Compound & Method & Remark & Result \\
\hline
a-Ge$_{0.13}$Si$_{0.27}$Te$_{0.32}$Se$_{0.28}$ & ML-HSE06 & a learned potential made the glass & predicted energy gap excluding band tails 1.95 eV \\
amorphous Si68Al20La12 oxynitride with 40% N & ML-r2SCAN & a learned potential made the glass & predicted energy gap including band tails 3.24 eV \\
a-SiNbO$_x$N$_y$ (Si:Nb = 87:13, O:N = 86:14) & ML-HSE06 & a learned potential made the glass & predicted energy gap including band tails 3.52 eV \\
amorphous Sb44Al34Sr22 oxide & ML-r2SCAN & a learned potential made the glass & predicted energy gap including band tails 3.12 eV \\
amorphous Ge24Ga9S67 & ML-HSE06 & a learned potential made the glass & predicted energy gap excluding band tails 2.87 eV \\
amorphous Si87Al5Ti5Y3 oxide & ML-r2SCAN & a learned potential made the glass & predicted energy gap including band tails 3.85 eV \\
a-Ge$_{0.56}$Y$_{0.28}$La$_{0.16}$O$_{1.78}$ & ML-HSE06 & a learned potential made the glass & predicted energy gap including band tails 4.95 eV \\
amorphous La58Al34Se8 oxide & ML-HSE06 & a learned potential made the glass & predicted energy gap including band tails 4.97 eV \\